Calculated results with some random noise added

We ran approximate HSE06 on a complex of Nb occupying one Zr site and C at a site normally held by O at nearest-neighbour separation in monoclinic ZrO2 (space group P21/c) and found that its depth of the +3/-1 level below the CBM is 2.52 eV.